Machine-learning estimates, not calculations

Formula  Symmetry  System  Theory  Remark  Transition level ε(+2/+1) measured from the VBM [eV]
beta-Ga2O3  C2/m  Ag on Ga's site next to Ge on Ga's site  ML-predicted DFT-HSE06  shallow levels aren't counted  0.32